TiAl$_3$(112) [I4/mmm] on HfPdSn(110) [F$\bar{4}$3m] was studied in ML-r2SCAN+rVV10 with HSE06 band edges (remark: this method failed a lab check), where its Schottky barrier Φ$_n$ equals 0.19 eV.
Within ML-r2SCAN+rVV10 with HSE06 band edges, Hf(0001) [P6$_3$/mmc] on CsF(100) [Fm$\bar{3}$m] (remark: this method failed a lab check) is found to have a Schottky barrier Φ$_n$ of 1.00 eV.
Within ML-r2SCAN+rVV10 with HSE06 band edges, Pnnm Pd2B(101) on P63/mmc LiO(10-10) (remark: this method failed a lab check) is found to have a Schottky barrier Φ$_n$ of 3.19 eV.
ZrTe$_5$(010) [Cmcm] on BaSe(100) [Fm$\bar{3}$m] was studied in ML-r2SCAN+rVV10 with HSE06 band edges (remark: this method failed a lab check), where its Schottky barrier Φ$_n$ equals 2.09 eV.
PtSe$_2$(0001) [P$\bar{3}$m1] on CoCr$_2$O$_4$(100) [Fd$\bar{3}$m] was studied in ML-r2SCAN+rVV10 with HSE06 band edges (remark: this method failed a lab check), where its Schottky barrier Φ$_n$ equals 1.63 eV.
Within ML-r2SCAN+rVV10 with HSE06 band edges, LuPd(100) [Pm$\bar{3}$m] on SrO(100) [Fm$\bar{3}$m] (remark: this method failed a lab check) is found to have a Schottky barrier Φ$_n$ of 0.88 eV.
Au(111) [Fm$\bar{3}$m] on Ca$_5$P$_3$O$_{12}$F(0001) [P6$_3$/m] was studied in ML-r2SCAN+rVV10 with HSE06 band edges (remark: this method failed a lab check), where its Schottky barrier Φ$_n$ equals 4.61 eV.
Within ML-r2SCAN+rVV10 with HSE06 band edges, TiAl$_3$(112) [I4/mmm] on AgCoO$_2$(10$\bar{1}$0) [P6$_3$/mmc] (remark: this method failed a lab check) is found to have a Schottky barrier Φ$_n$ of 1.13 eV.